Neural-network predictions (not calculations).

Q: What does ML-r²SCAN give for monoclinic Cs2GeO4Zn [C2/m]?
A: The heat of formation is -1.82 eV/atom.

Q: What does ML-r²SCAN give for Y6Pd13Al4 [Im-3m]?
A: The heat of formation is -0.96 eV/atom.

Task: estimate the ML-r²SCAN result for trigonal Cu2MnSb4Te8 [P-3m1].
Answer: heat of formation -0.15 eV/atom

Task: estimate the ML-r²SCAN+U result for triclinic Ga8O20Sr3Ti3 [P-1].
Answer: heat of formation -2.66 eV/atom

Q: What does ML-r²SCAN+U give for triclinic CoMg6Mn5O16Zn [P-1]?
A: The heat of formation is -2.37 eV/atom.

Task: estimate the ML-r²SCAN+rVV10 result for orthorhombic CuOSe [Pnma].
Answer: heat of formation -0.42 eV/atom

Task: estimate the ML-r²SCAN result for trigonal Ba2CaH10NaY [P3].
Answer: heat of formation -0.60 eV/atom

Q: What does ML-r²SCAN give for tetragonal CaGe6Si4 [I-42m]?
A: The heat of formation is -0.04 eV/atom.

Task: estimate the ML-r²SCAN+U result for Ir2Mo3O12 [Pbcn].
Answer: heat of formation -1.59 eV/atom

Task: estimate the ML-r²SCAN result for Ca2Pt2P [C2/c].
Answer: heat of formation -1.13 eV/atom

Task: estimate the ML-r²SCAN result for tetragonal Al3Fe28Ta3Ti23V7 [P4/mmm].
Answer: heat of formation -0.20 eV/atom

Task: estimate the ML-r²SCAN result for orthorhombic Al8CaZr3 [Pbam].
Answer: heat of formation -0.49 eV/atom